# Surrogate-model predictions (not simulated directly)

Br₂FN₃Ra₆ (P3̄m1) / ML-r²SCAN / formation energy from the elements -1.46 eV atom⁻¹